Calculated results with some random noise added

At the approximate HSE06 level, an oxygen-site vacancy adjacent to hafnium replacing yttrium (V_O–Hf_Y) in cubic Y2O3 shows a (-/2-) double acceptor level below the conduction band of -0.49 eV.

According to approximate HSE06, a tungsten-site vacancy (V_W) in 2H-WS2 in P63/mmc, #194 has a (0/-) acceptor level below the conduction band of 1.04 eV.

According to approximate HSE06, interstitial hydrogen adjacent to a silicon-site vacancy (H_i–V_Si) in 4H-SiC (remark: v_Si–H_i(+1) can rearrange into a lower defect; v_Si–H_i can rearrange into a lower defect; at or just beyond a band edge in HSE06) has a (+/0) donor level below the conduction band of 3.32 eV.

At the approximate HSE06 level, interstitial oxygen adjacent to gallium on a lattice site (O_i–Ga_Ge) in alpha-Ge (remark: at or just beyond a band edge in HSE06) shows a (+/-) transition level below the conduction band of 1.1 eV.

According to approximate HSE06, silicon replacing aluminum adjacent to lithium replacing aluminum (Si_Al–Li_Al) in 2H-AlN has a (+/0) donor level below the conduction band of 4.66 eV.

At the approximate HSE06 level, a vacancy of Ge next to interstitial H in α-quartz GeO2 in P3121 (remark: v_Ge–H_i can rearrange into a lower defect) shows a (0/-) acceptor level below the conduction band of 2.68 eV.

At the approximate HSE06 level, O vacancy in MgO in Fm-3m shows a (+/0) donor level below the conduction band of 3.22 eV.